Machine-learning estimates, not calculations

Q: What does ML-r2SCAN+rVV10 give for Cu₃TaSe₄(110) (P4̄3m) grown on BiO₂(100) (C2/c)?
A: The work of separation is 0.82 J/m².

Q: What does ML-r2SCAN+rVV10 give for Immm Rb2PtS2(001) on R-3m CaCN2(01-12)?
A: The work of separation is 0.29 J/m².

Task: estimate the ML-r2SCAN+rVV10 result for Ag(111) (Fm3̄m) grown on Sr₄As₂O(101) (I4/mmm) (remark: this method failed a lab check: work of separation).
Answer: work of separation 1.05 J/m²

Q: What does ML-r2SCAN+rVV10 give for Cu₂SnTe₃(121) (Imm2) grown on CaPdF₆(011̄2) (R3̄) (remark: this method failed a lab check: work of separation)?
A: The work of separation is 0.77 J/m².

Task: estimate the ML-r2SCAN+rVV10 result for TiB(210) (Pnma) grown on Na₂Te(111) (Fm3̄m) (remark: this method failed a lab check: work of separation).
Answer: work of separation 0.65 J/m²

Q: What does ML-r2SCAN+rVV10 give for R-3c PrAlO3(01-12) on I4/mmm Sr2ZnN2(001)?
A: The work of separation is 1.37 J/m².

Task: estimate the ML-r2SCAN+rVV10 result for a Fe(110) coating on Sr-terminated SrSnO₃(010) (remark: this method failed a lab check: a work of adhesion's change between two substrates).
Answer: work of separation 1.34 J/m²

Q: What does ML-r2SCAN+rVV10 give for CoSn(0001) (P6/mmm) grown on NbRu(101) (P4/mmm)?
A: The work of separation is 4.72 J/m².